Estimates for ideal, clean interfaces

cubic SmRh(110) deposited on cubic NiMnSb(110) by surrogate r2SCAN+rVV10 => work per unit area to separate the interface into two free surfaces 2.63 J m⁻²
Nb2C(0001) (anti-CdI2 structure)–Zn(0001) interface by surrogate r2SCAN+rVV10 (remark: this method has passed no lab check, and failed one on pairs that react) => reversible work per unit area to separate the interface into two free surfaces 3.39 J m⁻²